Estimates, from a fitted model

Reminder to self: ML-estimated photoemission threshold of InCoSF = 5.36 eV.